Estimated by a model fitted to DFT

CdSe(0001)A (P6_3mc) covered by InP(111)A (F-43m)
functional: estimated r²SCAN+rVV10
work of separation: 0.68 J/m²

ThS2(100) (Pnma) covered by ZnSe(110) (F-43m)
functional: estimated r²SCAN+rVV10
work of separation: 0.39 J/m²

KI(110) (Fm-3m) covered by V2AlC(0001) (P6_3/mmc)
functional: estimated r²SCAN+rVV10
remark: this method failed a lab check: work of separation
work of separation: 0.78 J/m²

SrTiO3(110) (Pm-3m) covered by ZrPtGe(100) (Pnma)
functional: estimated r²SCAN+rVV10
remark: this method failed a lab check: work of separation
work of separation: 2.22 J/m²

BaS3(100) (P-42_1m) covered by Pr2O2Te(101) (I4/mmm)
functional: estimated r²SCAN+rVV10
work of separation: 0.88 J/m²

Pm-3n Nb3Sn(111) on P63/mmc SrCuAs(0001)
functional: estimated r²SCAN+rVV10
remark: this method failed a lab check: work of separation
work of separation: 1.93 J/m²

YOF(0001) (R-3m) covered by RbTbSe2(0001) (R-3m)
functional: estimated r²SCAN+rVV10
work of separation: 0.15 J/m²

ZrS2(0001) (P-3m1) covered by InGaN2(010) (Pmc2_1) [wurtzite (10-10)]
functional: estimated r²SCAN+rVV10
work of separation: 0.59 J/m²

AlNbO4(20-1) (C2/m) covered by Cs2TeCl6(100) (Fm-3m)
functional: estimated r²SCAN+rVV10
work of separation: 0.21 J/m²

NiSb(10-11) (P6_3/mmc) covered by Os(10-10) (P6_3/mmc)
functional: estimated r²SCAN+rVV10
work of separation: 3.6 J/m²

BaSe3(001) (P-42_1m) covered by SiO2(001) (P4_32_12)
functional: estimated r²SCAN+rVV10
work of separation: 1.92 J/m²

LaMg3(110) (Fm-3m) covered by Ta2C(0001) (P-3m1)
functional: estimated r²SCAN+rVV10
work of separation: 3.06 J/m²

CaAg(111) (Cmcm) covered by TmTl(100) (Pm-3m)
functional: estimated r²SCAN+rVV10
work of separation: 1.83 J/m²

ZrS3(001) (P2_1/m) covered by SrZrO3(001) (Pnma)
functional: estimated r²SCAN+rVV10
work of separation: 0.4 J/m²

LaAlO3(10-14) (R-3c) covered by PmPo(100) (Fm-3m)
functional: estimated r²SCAN+rVV10
remark: this method failed a lab check: work of separation
work of separation: 1.28 J/m²

Ce(111) on Si-ended La2SiO5(010) (X1 oxyorthosilicate structure)
functional: estimated r²SCAN+rVV10
remark: this method failed a lab check: a work of adhesion's change between two substrates
work of separation: 1.28 J/m²

Sn(110) (I4_1/amd) covered by PtSb(10-10) (P6_3/mmc)
functional: estimated r²SCAN+rVV10
work of separation: 1.29 J/m²

GeSb2Te4(0001) (R-3m) covered by Co2Al9(101) (P2_1/c)
functional: estimated r²SCAN+rVV10
remark: this method failed a lab check: work of separation
work of separation: 1.13 J/m²

Pnma SrCO3(101) on Fm-3m KBr(100)
functional: estimated r²SCAN+rVV10
work of separation: 0.28 J/m²

PdAs2(110) (Pa-3) covered by LuPd(110) (Pm-3m)
functional: estimated r²SCAN+rVV10
work of separation: 2.76 J/m²

MnPd(110) (P4/mmm) covered by NdSe(100) (Fm-3m)
functional: estimated r²SCAN+rVV10
work of separation: 1.87 J/m²

TiGe2(001) (Fddd) covered by TaNi3(001) (Pmmn)
functional: estimated r²SCAN+rVV10
work of separation: 4.26 J/m²

CoSi(110) (P2_13) covered by RuO2(100) (P4_2/mnm)
functional: estimated r²SCAN+rVV10
work of separation: 3.44 J/m²

P63/mmc La(0001) on I-42d CaGeN2(001)
functional: estimated r²SCAN+rVV10
remark: this method failed a lab check: work of separation
work of separation: 2.55 J/m²

Pm-3m TmTl(100) on P63/mmc Ta4AlC3(0001)
functional: estimated r²SCAN+rVV10
work of separation: 3.3 J/m²

calcium hexaboride-structured LaB6(111) covered by Fe(110)
functional: estimated r²SCAN+rVV10
remark: this method has passed no lab check, and failed one on pairs that react
work of separation: 2.97 J/m²

Ni3C(01-12) (R-3c) covered by Au(111) (Fm-3m)
functional: estimated r²SCAN+rVV10
work of separation: 3.35 J/m²

AlInP2(100) (P-4m2) [zincblende (110)] covered by Ba3P2O8(0001) (R-3m)
functional: estimated r²SCAN+rVV10
work of separation: 0.33 J/m²

BeSe(110) (F-43m) covered by Ru(0001) (P6_3/mmc)
functional: estimated r²SCAN+rVV10
remark: this method failed a lab check: work of separation
work of separation: 1.56 J/m²

P6/mmm NbB2(10-11) on P42/mnm MoO2(100)
functional: estimated r²SCAN+rVV10
work of separation: 1.34 J/m²

Sr3Sn2O7(100) (Cmcm) covered by BaZnO2(01-12) (P3_121)
functional: estimated r²SCAN+rVV10
work of separation: 1.03 J/m²

YPd3(100) (Pm-3m) covered by LaRh(111) (Cmcm)
functional: estimated r²SCAN+rVV10
work of separation: 2.96 J/m²